Learned estimates of DFT results for real and hypothetical materials (not calculations)

When the neutral Li vacancy (VLi) in LiIn2GaAs2Te2 in P-4m2, tetragonal (Li-rich chemical potentials) is calculated with ML-r2SCAN+rVV10, the E_f is 2.20 eV. We ran ML-DFT (r2SCAN) on the neutral Ca vacancy (VCa) in Y3CaC in Pm-3m, cubic (Ca-rich chemical potentials) and found that its E_f is 1.77 eV. We ran ML-DFT (r2SCAN) on the neutral Si vacancy (VSi) in Y3Ag2Si4 in C2/m, monoclinic (Si-rich chemical potentials) and found that its E_f is 1.79 eV. We ran ML-DFT (r2SCAN) on the neutral Al vacancy (VAl) in Mn2Al5 in P4/mbm, tetragonal (Al-rich chemical potentials) and found that its E_f is 1.54 eV. When a neutral N vacancy in CaHfN2 in R-3m (N-rich) is calculated with ML-DFT (r2SCAN), the E_f is 3.49 eV. We ran ML-DFT (r2SCAN) on the neutral Zr vacancy (VZr) in Zr2N2S in C2/c, monoclinic (Zr-rich chemical potentials) and found that its E_f is 9.50 eV. When the neutral Sc vacancy (VSc) in ScCr2S4 in C2/m, monoclinic (Sc-rich chemical potentials) is calculated with ML-DFT (r2SCAN), the E_f is 4.45 eV. We ran ML-r2SCAN+U on the neutral Cu vacancy (VCu) in Ba3CuNb2O9 in P-3m1, trigonal (Cu-rich chemical potentials) and found that its E_f is 2.63 eV.